Estimates from a network trained on simulations for materials that may not exist:

Calculations on CdZnO2 (Pna21) with ML-DFT-r2SCAN yield a predicted band gap of 0.5 eV.